Machine-learning estimates, not calculations

W interstitial migration in SiC [P6₃mc] (4H, singly positive) was studied in ML-r2SCAN, where its migration barrier equals 2.44 eV. Within surrogate HSE06, Al interstitial migration in TiO₂ [P4₂/mnm] (rutile, singly positive) is found to have a migration barrier of 1.22 eV. Co interstitial migration in ZrO₂ [P2₁/c] (monoclinic, doubly positive) was studied in estimated r2SCAN, where its migration barrier equals 3.14 eV. Within ML-predicted HSE06, S interstitial migration in Sc₂O₃ [Ia-3] (bixbyite, doubly negative) is found to have a migration barrier of 1.86 eV.